1. triclinic Bi2HfCoO6 [#1]: ML-r²SCAN asymptotic Curie temperature -21 K